Machine-learning estimates for real and hypothetical materials (not calculations)

We ran ML-DFT-r2SCAN on PtCu₇ (space group Fm-3m, No. 225) and found that its heat of formation is -0.07 eV/atom.

When the (100) surface of HoTi2Al4 (space group I4/mmm) is calculated with ML-DFT-r2SCAN, the surface energy σ is 1.67 J/m².

We ran ML-DFT-r2SCAN on a Hf₃Tl gate on a-HfO₂ (remark: a learned potential made the glass) and found that its work of separation with slabs frozen at the interface geometry is 2.82 J/m².

We ran ML-r2SCAN+rVV10 with HSE06 band edges on a P monovacancy (VP) in Ba₅P₈ (space group C2/m, No. 12) (at the chemical potential limit most favorable to the defect) (remark: further charges may be stable) and found that its defect formation energy with EF halfway between the VBM and CBM is 0.59 eV.

When HfGe₇Se₁₆ (space group P-4, No. 81) is calculated with ML-r2SCAN+rVV10, the hole effective mass mp* is 1.72 m₀.

When Sr₂Pb₂LaCu₃O₈ (space group P4/mmm, No. 123) is calculated with ML-DFT-r2SCAN, the hole effective mass mp* is 0.57 m₀.

When glassy Co-Fe-Zn-W (18 at.% Fe, 11 at.% Zn and 7 at.% W, balance Co) is calculated with ML-DFT-r2SCAN (remark: a learned potential made the glass), the mass density (ρ) is 9.61 g/cm3.

We ran ML-r2SCAN+rVV10 on Ca2LaEuBi2P2 (space group P-3m1) and found that its B0 is 46.0 GPa.

We ran ML-DFT-r2SCAN on Ba₃Mn₂Ge₄B₂Pt₄ (space group P1, No. 1) and found that its heat of formation is -0.64 eV/atom.

We ran ML-r2SCAN with HSE06 band edges on a ScIn₃/In₂AsP(001) Schottky junction (remark: this method failed a lab check) and found that its n-SBH is -0.36 eV.

When PtIr₂(NH₃)₁₀Cl₁₀ (space group C2/m, No. 12) is calculated with ML-r2SCAN+rVV10, the CBM effective mass is 3.3 m₀.

When a Cu₂Sb/GaP(001) Schottky junction is calculated with ML-DFT-r2SCAN, the interface energy is 0.75 J/m².

When I-42m Cu2ZnGeS4(001) on P42/mnm MgSb2O6(001) is calculated with ML-r2SCAN+rVV10 (remark: this method failed a lab check), the interfacial work of separation is 1.32 J/m².

When Sr7Ac2Er14BeS32 (space group Pnma) is calculated with ML-DFT-r2SCAN, the static relative permittivity is 16.3.

We ran ML-r2SCAN+rVV10 on Bi₂O₃(−101) with a Re(0001) overlayer (remark: this method failed a lab check) and found that its interfacial work of separation is 1.43 J/m².

When Pd₃Au₁₂Zn (space group P3m1, No. 156) is calculated with ML-DFT-r2SCAN, the predicted electronic band gap is 0.00 eV.

We ran ML-DFT-r2SCAN on amorphous Ga59In19Sn15Zn7 oxide (remark: a learned potential made the glass) and found that its static dielectric constant ε0 is 13.1.

When the LuMn₂ (130) surface (space group Cmcm, No. 63) is calculated with ML-RPBE, the Ead of O using RPBE is -2.67 eV.

We ran ML-r2SCAN+rVV10 on TaSi₂(10−11) with a Ni(001) overlayer (remark: this method failed a lab check) and found that its interfacial work of separation is 4.45 J/m².

We ran ML-r2SCAN+rVV10 with HSE06 band edges on Fm-3m RbH(110) on 6H SiC(0001)B and found that its valence band discontinuity ΔEv (positive if higher in RbH) is -1.35 eV.

When the Fe₂Ru₅Rh₁₇ (112) surface (space group P-4m2, No. 115) is calculated with ML-DFT-r2SCAN, the E_vac − EF is 4.97 eV.

We ran ML-DFT-r2SCAN on LaCRh₆ (space group P4/mmm, No. 123) and found that its modulus of elasticity in shear is 87 GPa.

When an IrSn/BeTe(110) Schottky junction is calculated with ML-r2SCAN with HSE06 band edges (remark: this method failed a lab check), the n-SBH is 1.83 eV.

When Mg₄NiPd₂Br (space group Fm-3m, No. 225) is calculated with ML-DFT-r2SCAN, the plasma energy is 4.90 eV.